Values estimated by a neural network for real and hypothetical materials

AgMn2Zn3 (P63/mmc) / ML-DFT-r2SCAN / size of the spin polarisation at Fermi level: 1.0 %
Fe4Si14Yb5 (P21/c) / ML-DFT-r2SCAN / states at the Fermi level: 0.73 per eV per atom
As2Ni4Sr (Cmmm) / ML-DFT-r2SCAN / sunlight absorbed by an opaque piece: 42.6 %
TiN(001) on NiGe(111) (MnP structure) / ML-r2SCAN+rVV10 (remark: this method failed a lab check) / contact angle: 97 degrees